Estimates, from a fitted model

ML-estimated melting point T_m [kelvins]:
BePt | 2100